Rough figures, taken from calculations and perturbed at random

HfO2 [Pca21], C on O's site next to N on O's site; approximate hybrid DFT (HSE06); binding energy Eb (energy released on pairing) for C_O^× + N_O′ -> (C_O–N_O)′: 1.04 eV
α-Al2O3 [R-3c], Ga on Al's site next to Mg on Al's site; approximate hybrid DFT (HSE06) (remark: some electrons of Ga_Al–Mg_Al(-3) may be the host's own; some electrons of Ga_Al(-2) may be the host's own); binding energy Eb (energy released on pairing) for Ga_Al′′ + Mg_Al′ -> (Ga_Al–Mg_Al)′′′: -0.56 eV
4H-SiC, Sc–N defect pair (Sc_Si–N_C); approximate hybrid DFT (HSE06); binding energy Eb (energy released on pairing) for N_C^• + Sc_Si′ -> (N_C–Sc_Si)^×: 1.24 eV
wurtzite GaN, Sn–P defect pair (Sn_Ga–P_N); approximate hybrid DFT (HSE06); binding energy Eb (energy released on pairing) for P_N^× + Sn_Ga^• -> (P_N–Sn_Ga)^•: 0.19 eV